Approximate values from a learned model for possibly hypothetical materials:

[ML-r²SCAN+rVV10] MnPd(001) on PtSi(100), fit 2: contact potential across the interface = -0.71 eV
[ML-r²SCAN+rVV10] NiS(11-20) on Cu2GeTe3(010): contact potential across the interface = 1.09 eV
[ML-r²SCAN+rVV10] Pnma PtGe(011) on Pnma HfSi(110): contact potential across the interface = 0.95 eV
[ML-r²SCAN+rVV10] V2GaC(0001) on TiGa3(112), fit 2: contact potential across the interface = 0.63 eV
[ML-r²SCAN+rVV10] NbTe4(110) on TiC(100): contact potential across the interface = -0.65 eV
[ML-r²SCAN+rVV10] P63/mcm Zr5Si3(10-10) on P63/mmc PtSn(10-10): contact potential across the interface = -0.95 eV
[ML-r²SCAN+rVV10] Ni3P(110) on MoB(001): contact potential across the interface = 0.24 eV
[ML-r²SCAN+rVV10] ZrSiSe(001) on YZn(100): contact potential across the interface = 1.73 eV